# Machine-learning estimates for materials that may not exist

Crystal  Functional  Interfacial energy [J m⁻²]
RhTe2/InAlP2(110)  ML-r2SCAN  0.59
Ru2P on AlGaN2(000-1)  ML-r2SCAN  2.10